These calculated values have been blurred a little, so none is exact.

System: In3Zn on amorphous Al2O3 (remark: a learned potential made the glass); functional: approximate r2SCAN; work of separation W_sep without relaxation: about 0.59 J m⁻².
The 3D migration energy barrier E_m that approximate HSE06 assigns to Ta hopping between interstitial positions in 3C-carborundum (charge state +1) (remark: r2SCAN's barrier changed by -0.30 eV from the smaller supercell to the larger, so it may not be converged in the cell's size; In r2SCAN, at the lowest form, the triplet lies only +0.33 eV from the closed shell before it relaxes, and it has a path only in the smaller cell) is about 1.0 eV.
Applied to Cl hopping between interstitial positions in zircon-type ZrSiO₄ (charge state +1), approximate HSE06 gives the ΔE_m ([0 0 1] direction) as 0.07 eV.
Using approximate r2SCAN, we find that the vacancy formation energy E_f for the Sn–vacancy pair moving on the Mo sublattice in bcc molybdenum is about 3.14 eV.
In the approximate r2SCAN description of a C_O-Hᵢ pair in baddeleyite-type hafnium(IV) oxide, the complex binding energy (C_O²⁻ + Hᵢ⁻ ⇌ (C_O–Hᵢ)³⁻, isolated defects minus complex) is about -0.4 eV.
We consider Zr migration by the interstitial mechanism in Ga2O3 (C2/m, β-phase, charge +4) (remark: In r2SCAN a form with the displaced host atom further from the guest, or the host further rearranged, lies up to 0.2 eV below the lowest compact form), for which the approximate r2SCAN (1 0 0) in-plane migration barrier (upper bound) is 1.61 eV.
